Surrogate-model predictions for possibly hypothetical materials (not calculations).

ML-r²SCAN with HSE06 band edges run on RuSb/3C-SiC(001) interface (remark: this method failed a lab check) finished: n-SBH = 0.59 eV
ML-r²SCAN with HSE06 band edges run on HfIr3 on GaSb(001) (remark: this method failed a lab check) finished: n-SBH = 0.43 eV
ML-r²SCAN with HSE06 band edges run on Y2C/Si(001) interface, with Mg segregated at the interface (remark: this method failed a lab check) finished: n-SBH = 0.19 eV
ML-r²SCAN with HSE06 band edges run on IrTe2 on N-terminated diamond(001) (remark: this method failed a lab check) finished: n-SBH = 3.33 eV
ML-r²SCAN with HSE06 band edges run on PdSn on F-terminated diamond(111) (remark: this method failed a lab check) finished: n-SBH = 0.83 eV
ML-r²SCAN with HSE06 band edges run on Ag on c-BN(110) (remark: this method failed a lab check) finished: n-SBH = 1.98 eV
ML-r²SCAN with HSE06 band edges run on NiP3 on α-Ga2O3(0001) (remark: this method failed a lab check) finished: n-SBH = 1.64 eV
ML-r²SCAN with HSE06 band edges run on Zr2Si/AlGaN2(000-1) interface (remark: this method failed a lab check) finished: n-SBH = 1.62 eV
ML-r²SCAN with HSE06 band edges run on ScNi2Ga/AlAs(001) interface (remark: this method failed a lab check) finished: n-SBH = 0.55 eV
ML-r²SCAN with HSE06 band edges run on ScCu2Ga/Si(111) interface, with Te segregated at the interface (remark: this method failed a lab check) finished: n-SBH = 0.19 eV
ML-r²SCAN with HSE06 band edges run on WN/GaAs(110) interface (remark: this method failed a lab check) finished: n-SBH = 0.47 eV
ML-r²SCAN with HSE06 band edges run on RhIn/ZnS(001) interface (remark: this method failed a lab check) finished: n-SBH = 1.59 eV
ML-r²SCAN with HSE06 band edges run on LaNi3/GaN(000-1) interface (remark: this method failed a lab check) finished: n-SBH = 1.19 eV
ML-r²SCAN with HSE06 band edges run on YCu2 on GaP(001) (remark: this method failed a lab check) finished: n-SBH = 0.86 eV
ML-r²SCAN with HSE06 band edges run on MoNi4/Si(111) interface (remark: this method failed a lab check) finished: n-SBH = 0.56 eV
ML-r²SCAN with HSE06 band edges run on MgAu on GaAs(001) (remark: this method failed a lab check) finished: n-SBH = 0.62 eV